Surrogate-model predictions.

## Au3Si/a-HfO2 gate stack, with 7 interfacial O atoms per nm²
ML-DFT-r2SCAN results
remark: a learned potential made the glass
unrelaxed work of adhesion: 3.66 J/m^2

## Sc3Co/a-ZrO2 gate stack
ML-DFT-r2SCAN results
remark: a learned potential made the glass
unrelaxed work of adhesion: 4.43 J/m^2